Estimates, from a fitted model

Columns: ML-estimated lattice parameter a [Å]; ML-estimated microhardness [GPa]; ML-estimated atomic volume Ω [Å³ per atom]
Ba3Sn4Ir4 [I-43m]: 8.0 4.43 25.4
Co2.21MnGa0.79 [#216]: 6.6 5.5 12.07
EuFe12B6 [#166]: 8.3 14.0 10.39
Cu0.23Zn0.77In2Se4 [#227]: 9.4 2.37 25.6
BaTi4Sb12 [#204]: 9.3 4.05 24.5
HgTe0.9S0.1 [#216]: 7.0 0.372 32.6
LuAlCu4 [F-43m]: 6.9 6.4 14.57
GaNa2 [#194]: 5.69 1.20 27.2
CsMnFe0.8La0.2F6 [#227]: 10.8 3.03 16.27
Cr2TeS [P63/mmc]: 3.81 2.94 17.95
Li14As2(N2O)3 [#147]: 5.95 4.49 9.39
Bi4Ge1.7Si1.3O12 [#220]: 10.6 6.4 14.50
CdBi2Se4 [#227]: 10.2 1.15 28.2
Eu5As2Pb3O16 [#164]: 7.2 6.3 14.96
Ba1.58Sr1.42MgNb2O9 [P-3m1]: 5.41 9.7 13.44
CrBiSeO6 [#163]: 4.99 6.7 12.17